Output of a DFT surrogate for real and hypothetical materials (not simulated directly).

Q: What does ML-r2SCAN+rVV10 give for ZnSn$_4$Te$_5$ (I4) (at 300 K)?
A: The lattice contribution to thermal conductivity in the isotopically pure limit is 1.0 W/m·K.

Task: estimate the ML-r2SCAN+rVV10 result for Tl2SeS3 (Pnma) (at 300 K).
Answer: lattice contribution to thermal conductivity in the isotopically pure limit 0.6 W/m·K

Task: estimate the ML-r2SCAN result for Rb$_2$Ni$_3$PtS$_6$ (I4$_1$/a) (at 300 K).
Answer: lattice contribution to thermal conductivity in the isotopically pure limit 2.6 W/m·K

Q: What does ML-r2SCAN give for InGa$_2$AlO$_6$ (Imma) (at 300 K)?
A: The lattice contribution to thermal conductivity in the isotopically pure limit is 14 W/m·K.